Compound & Space group & Method & Hole DOS effective mass [m0] \\
\hline
K3PO3S & P42/nnm & ML-r²SCAN & 11.6 \\